Estimates for ideal, clean interfaces

Sr(111) on PbO(001) (litharge structure) was studied in estimated r2SCAN+rVV10 (remark: this method failed a lab check: a work of adhesion's change between two substrates), where its work of separation equals 0.43 J/m².